Task: estimate the ML-r2SCAN+rVV10 result for Ni₃LiS₆ (#164).
Answer: RMS Fermi velocity 2.8 ×10⁵ m/s

Task: estimate the ML-DFT (r2SCAN) result for Ga₂Si₃BiPt₆Rh (#216).
Answer: cohesion energy 5.3 eV/atom

Q: What does ML-r2SCAN+rVV10 shifted to the HSE06 gap give for As₃GaS₆ (#160)?
A: The n_∞ is 3.6.

Q: What does ML-r2SCAN+rVV10 give for the R-3m Bi₂Te₂Se (0001)/Fd-3m Si (110) interface?
A: The shortest interatomic distance across the interface is 2.6 angstrom.

Q: What does ML-DFT (r2SCAN) give for Fe2S3 (R-3)?
A: The R at λ = 633 nm is 44 %.

Q: What does ML-DFT (r2SCAN) give for Pd₆ScGe₆ (#38)?
A: The worst-axis ρ_0λ is 29 ×10⁻¹⁶ Ω m².

Q: What does ML-DFT (r2SCAN) give for Li4BiSc3S8 (R-3m)?
A: The m_n* parallel to the (001) plane is 0.8 m0.

Q: What does ML-r2SCAN+rVV10 give for AuCa₂Te (#166)?
A: The abs. cross section per particle volume (small sphere in water, 400–700 nm) is 12 μm²/μm³.